Estimates, from a fitted model

# ML-estimated thermal conductivity λ [W/(cm K)]; ML-estimated volume per atom [Å^3]; ML-estimated Debye characteristic temperature [K]
Zn4SiS6 | 0.0248, 19.83, 330
Sb0.75As0.25 | 0.057, 27.9, 210
Nb2PdS6 | 0.130, 18.96, 270
FeSb2S | 0.0423, 20.4, 290
YSmLi2F8 | 0.0365, 12.22, 390
Bi2Cl3I6Na3 | 0.00321, 35.8, 130
CoTmAs | 0.0304, 17.05, 290
Li2.93Tl0.07SbSe4 | 0.0171, 24.6, 210
Mg4Te3S | 0.0339, 29.9, 220
La9Nb5Cl6O23 | 0.0223, 15.87, 350
W3Mo3Na2O16 | 0.0356, 12.04, 390
NiHf2GdSb5 | 0.093, 23.0, 240
Ni2O | 0.239, 10.00, 390
FeAl2S4 (iron thioaluminate) | 0.0280, 19.05, 370
LaAsSe2O | 0.0145, 22.7, 220
BaHg0.8Cd1.2P2 | 0.0183, 25.2, 230
ErI3O12 | 0.0248, 14.59, 290
SnCrS3 | 0.0153, 20.1, 270
CoH2SeS4 (P212121) | 0.0223, 17.67, 240
Al0.3Ga0.7P | 0.297, 20.3, 460
BaFPbBiO3 | 0.0100, 19.26, 190
Cd0.8Fe0.2Te | 0.0159, 32.0, 160
GaC7 | 0.80, 9.84, 630
NaN2 | 0.109, 13.56, 370
Ca0.9Mg0.1Te | 0.0292, 31.4, 240
Hf3Sb4Pd3 | 0.0233, 19.95, 260
Cs5Y3Ga3Ag3Se13 | 0.00460, 30.4, 170
AuCuS (Cmc2_1, #36) | 0.0118, 18.11, 180
Zn0.365Bi0.0906Sb0.3624S | 0.0081, 22.9, 230
Yb2C2O7 | 0.0399, 11.47, 430
CoGa2 | 0.348, 14.31, 410